Neural-network predictions for real and hypothetical materials.

Q: What does an ML model of a dielectric-dependent hybrid + spin-orbit coupling give for β-AlGaO3/β-Al0.75In0.5Ga0.75O3 on β-Al0.25In0.5Ga1.25O3(010) (remark: this method failed a lab check)?
A: The conduction band lineup (second layer measured from the first layer) is -0.89 eV.